Estimated by a model fitted to DFT

1. In(101) on C-ended Ti3AlC(111) (antiperovskite structure): estimated r2SCAN+rVV10 (remark: this method has passed no lab check, and failed one on pairs that react) interfacial cleavage energy 2.1 J/m2